Please note that all values here are machine-learned estimates of the indicated method's results, not actual calculations or measurements. Some random noise has been added.

The short answer is that the ML-HSE06 pair binding energy (neutral charge states, negative if unbound) for Sb at a site normally held by C next to As substituting for C in SiC (P63mc) is 0.3 eV.
Here the pair binding energy (neutral charge states, negative if unbound) for the first-neighbour pair formed by a single Ba atom replacing Al and a single Cu interstitial in θ-Al2O3 is given by ML-HSE06 as 5.9 eV.
Note that the ML-HSE06 neutral complex binding energy for a complex of an interstitial Na atom and the P_Ge substitutional defect at nearest-neighbour separation in quartz-type GeO2 is 1.6 eV.
At the ML-HSE06 level, the neutral-pair binding energy (positive when the pair is more stable than its separate neutral parts) for litharge-type SnO with a single Bi atom replacing O sitting right next to substitutional Co on the Sn site is about 0.9 eV.
Checked the ML-HSE06 complex binding energy (sum of the two neutral formation energies minus that of the neutral pair) for SiGe containing an extra Cr atom between lattice sites and Bi occupying one Si site as nearest neighbours and got about -0.1 eV.
System: the Ge-on-Si substitution located at the Si(110)/NbGe2 (CrSi2 type) boundary (remark: an idealized interface); functional: ML-r2SCAN; best-site segregation energy (interface minus semiconductor interior): -0.05 eV.
The ML-HSE06 pairing energy (isolated neutral defects minus neutral pair, positive if bound) for a defect pair in germanium with Cr at an interstitial site next to a substitutional vanadium atom is 2.1 eV.
In the case of a substitutional S atom at the boundary between SiGe(001) and a film of Pt2Si (remark: an idealized interface), the segregation energy (minimum dopant energy over interface sites minus its energy within the semiconductor) from ML-r2SCAN is -0.3 eV.
The ML-r2SCAN number for the film-substrate work of separation (including relaxation, with the impurity remaining on the surface where it is more stable) of Al3Sc(111) in contact with AlF3(01-12) (rhombohedral trifluoride structure) across an interface containing S impurities at 6.2e14 cm⁻² (remark: not checked against measurements) is about 0.2 J/m².
For substitutional Sr on the Ge site with a single C interstitial as its nearest neighbour in SiGe, the binding energy (drop in energy from two distant neutral defects to one neutral pair) at the ML-HSE06 level of theory is 1.7 eV.
